# Predictions of a model fitted to DFT (not first-principles results)

ML-r2SCAN+rVV10 run on cubic V3Sb(111) on rhombohedral RbLuO2(0001) (remark: this method failed a lab check) finished: W_sep = 0.37 J/m2
ML-r2SCAN run on amorphous Zn0.75Ba0.19W0.06O1.12 (remark: a learned potential made the glass) finished: ε_s = 13.8
an ML model of a dielectric-dependent hybrid + SOC run on β-(AlxGa1−x)2O3 (x = 0.375)/β-Al0.5In0.25Ga1.25O3 heterostructure, pseudomorphic on β-Ga2O3(−201) (remark: this method failed a lab check) finished: conduction band discontinuity ΔE_c (positive if higher in the second layer) = -0.30 eV
ML-r2SCAN+rVV10 with HSE06 band edges run on Fd-3m TiW(110) [bcc (110)] on Pnma PrScO3(100) (remark: this method failed a lab check; 4f levels left out) finished: n-type Schottky barrier = 1.53 eV
ML-r2SCAN run on ZrPd3/AlGaSb2(001) interface finished: γ_int = 0.68 J/m2
ML-r2SCAN run on SrYIn intermetallic (space group Pnma) finished: enthalpy of formation = -0.47 eV per atom
an ML model of a learned potential run on amorphous Si16Ge7S50Te27 finished: density ρ = 3.07 g/cc
ML-r2SCAN run on YCuMo2O8 (yttrium copper molybdenum oxide) (space group P1) finished: bulk modulus K = 95 GPa